| Compound | Symmetry | Method | Daylight transmittance of a 10 nm film [%] |
|---|---|---|---|
| Hf4C2SbN | No. 187 | ML-r2SCAN | 32 |
| ZnCuScSi | No. 216 | ML-r2SCAN | 22 |